crystal	theory	remark	result
amorphous Sn53Sb22Zn16In9 oxide	ML-r²SCAN+rVV10	a learned potential made the glass	density 6.39 g/cm³
Zn(0001)/Ta3N5(011)	ML-r²SCAN+rVV10	this method failed a lab check	work of separation 0.81 J/m²